README: all listed values are machine-learned estimates of what the stated method would give and should not be cited as calculations or measurements. Some random noise has been added.

Turning to Sn on Ge's site next to interstitial Na in diamond-cubic Ge (Fd-3m), the ML-predicted HSE06 Eb (positive if bound) for neutral pair from neutral constituents amounts to 0.5 eV.
Question: For the SnV cluster in Si (silicon) after capturing a single O interstitial (remark: all defects neutral), what is the incremental interstitial binding energy in ML-predicted HSE06? Answer: about 1.8 eV.
Based on ML-predicted HSE06, the total cluster binding energy for a monovacancy with three Sn and one B substituted in its first shell in α-Ge (remark: all defects neutral) is estimated at 1.41 eV.
We report the ML-predicted HSE06 pairing energy for neutral defects (positive means attraction) for the (Te_Ge–Zr_Ge) defect complex in α-Ge as 1.2 eV.
At the ML-predicted HSE06 level, the stepwise interstitial binding energy for the complex formed when the Mo_i defect joins a cluster of four S substituted next to a vacancy in diamond-cubic Ge (Fd-3m) (remark: all defects neutral) is 1.8 eV.
The entry for diamond-cubic Ge (Fd-3m) containing the Pd_i defect attached to a cluster of three Ga substituted next to a vacancy records the ML-predicted HSE06 trap binding energy (last interstitial only, all species neutral, positive if trapped) as 2.79 eV.
Density functional theory with ML-predicted HSE06 puts the pair binding energy (neutral pair from neutral constituents, positive means attraction) for S on Si's site next to interstitial Pd in diamond cubic Si (Fd-3m) at 1.1 eV.
[ML-predicted HSE06] The attachment energy (one extra neutral interstitial joining a neutral cluster, positive if bound) for a vacancy with three Sb on neighbouring lattice sites in Ge (germanium) after capturing an interstitial Ru atom is about 2.5 eV.
